Approximate values: calculated results with some random noise added.

In the approximate HSE description of the aluminum–vacancy pair moving on the carbon sublattice in diamond-cubic carbon (-2 charge state, unpaired electrons: 1) (remark: The r2SCAN search in the smaller supercell gave a path whose top lies 0.2 eV above this path's highest saddle in that same cell), the maximum saddle-point energy of jumps in which the solute moves is about 7.72 eV.
Going by approximate HSE, the ΔE$_{c}$ (Si$_{0.75}$Ge$_{0.25}$ relative to Si) for the Si$_{0.75}$Ge$_{0.25}$-on-Si(001) heterojunction (remark: the alloy is an ordered stand-in) should be -0.11 eV.
Property: association energy for neutral pair from neutral constituents (> 0 is attractive); system: Sb on Sn's site next to Zn on Sn's site in rutile SnO2 (P42/mnm); approximate HSE value: about 2.5 eV.
The approximate r²SCAN functional places the (0/-2) level relative to the valence band maximum for germanium replacing lanthanum paired with nitrogen replacing oxygen (Ge$_\text{La}$–N$_\text{O}$) in hexagonal lanthanum sesquioxide (P$\bar{3}$m1, #164) (remark: the host may rearrange around Ge_La–N_O(-2)) at 2.94 eV.
Applied to bismuth occupying the arsenic site at the boundary between the In$_{0.25}$Ga$_{0.75}$As layer and the underlying GaAs(001) (1.56×10¹⁴/cm²), approximate r²SCAN gives the E(As site, bulk GaAs) − E(main interface site) as 0.03 eV.
System: Mg migration by the vacancy mechanism in Rh (Fm-3m, fcc, on Rh's site, paired with a vacancy of Rh); functional: approximate r²SCAN; activation energy of the diffusion coefficient: 3.27 eV.
Here the metastable donor ionization energy (+1/0) for interstitial oxygen paired with interstitial oxygen (O$_\text{i}$–O$_\text{i}$) in hafnium zirconate (HfZrO$_{4}$) (Pc, #7, alloy in an ordered configuration) is given by approximate HSE as about 4.95 eV.
Question: For Mg migration by the vacancy mechanism in Mo (Im-3m, bcc, on Mo's site, paired with a vacancy of Mo), what is the vacancy formation energy in approximate r²SCAN? Answer: about 3.17 eV.
In approximate r²SCAN, the migration barrier E$_{m}$ in the [0 1 0] direction associated with Na migration by the interstitial mechanism in YF3 (Pnma, orthorhombic, charge +1) is about 1.1 eV.
For the Si$_{0.75}$Ge$_{0.25}$/Si(110) heterostructure with an interfacial Ge or Si atom replaced by Al (1.19×10¹⁴/cm²) (remark: the alloy is an ordered stand-in), the energy change on moving the impurity from the main interface site to a substitutional site in the first silicon atomic layer at the approximate r²SCAN level of theory is 0.0 eV.
The migration barrier E$_{m}$ in the [0 1 0] direction that approximate HSE assigns to the germanium–vacancy pair moving on the gallium sublattice in β-gallium sesquioxide (-2 charge state) is 3.11 eV.
Here the ΔE$_{c}$ (Bi$_{2}$O$_{2}$S relative to Ba$_{2}$PbO$_{4}$) for Pnnm Bi2O2S(110) on I4/mmm Ba2PbO4(112) is given by approximate r2SCAN+rVV10 with HSE06 band edges as 0.06 eV.
Evaluating the 3D migration barrier for the titanium–vacancy pair moving on the aluminum sublattice in aluminium arsenide (AlAs) (-2 charge state) with approximate HSE gives 2.1 eV.
